orthorhombic BiOI (space group Pnma), at T = 300 K | ML-r2SCAN+rVV10 | heat-carrier mean free path (median) 12.3 nm
NaClO3 (space group Cmmm), at 300 K | ML-DFT-r2SCAN | heat-carrier mean free path (median) 5.4 nm
Tl3InF6 (space group Fm-3m), at 300 K | ML-r2SCAN+rVV10 | heat-carrier mean free path (median) 2.17 nm
K6NaGa3Cu4S11 (space group Cmcm), at 300 K | ML-r2SCAN+rVV10 | heat-carrier mean free path (median) 11.7 nm
YScN2 (space group R-3m), at 300 K | ML-DFT-r2SCAN | heat-carrier mean free path (median) 28.0 nm
orthorhombic La2HfO5 (space group Pnma), at T = 300 K | ML-DFT-r2SCAN | heat-carrier mean free path (median) 37 nm
monoclinic Zn3SiSn2P6 (space group Cm), at T = 300 K | ML-DFT-r2SCAN | heat-carrier mean free path (median) 477 nm
Tl2Si2O5 (space group C2/c), at 300 K | ML-r2SCAN+rVV10 | heat-carrier mean free path (median) 2.73 nm